Estimated by a model fitted to DFT

## beta-Ga2O3 (C2/m), complex formed by Ca replacing Ga and a vacant Ga site
ML-HSE06 hybrid DFT results
E_b for Ca_Ga′ + Va_Ga• → (Ca_Ga–Va_Ga)× (positive = bound): 0.91 eV

## hexagonal SiC (P63mc), Va_C-mediated I_C diffusion, 4H, q = -1
estimated r2SCAN meta-GGA results
migration barrier: 4.38 eV

## Ge, complex formed by a substitutional Zn impurity and O in an interstitial position
ML-predicted HSE06 hybrid DFT results
E_b for Zn_Ge′′ + O_i× + 2 h⁺ → (Zn_Ge–O_i)× (positive = bound): 0.21 eV

## anatase TiO2, complex formed by Mg replacing Ti and vanadium in an interstitial position
ML-estimated HSE06 hybrid DFT results
E_b for E_F at the CBM (positive = bound): 0.28 eV

## tetragonal SrTiO3, complex formed by Te replacing O and a vacant Ti site
ML-estimated HSE06 hybrid DFT results
E_b for E_F at the CBM (positive = bound): -1.47 eV

## α-Al2O3, complex formed by Sn replacing Al and F in an interstitial position
ML-predicted HSE06 hybrid DFT results
E_b for neutral defects (positive = bound): 4.87 eV

## zinc-blende Si0.5Ge0.5 (F-43m), complex formed by H in an interstitial position and Ni in an interstitial position, an ordered alloy
surrogate HSE06 hybrid DFT results
remark: shallow levels aren't counted
donor level (+/0) above E_v: 0.43 eV

## m-ZrO2, complex formed by Cu replacing Zr and Mg replacing Zr
ML-HSE06 hybrid DFT results
E_b for Cu_Zr′ + Mg_Zr× → (Cu_Zr–Mg_Zr)′ (positive = bound): 1.15 eV